PdCoO2/Si(001) interface by ML-r2SCAN with HSE06 band edges (remark: this method failed a lab check) -> Ec − EF at the interface 0.34 eV
Na3AuS2 (sodium gold sulfide) (R-3c, #167), (02-21)-oriented surface by ML-r2SCAN -> surface energy 0.42 J m-2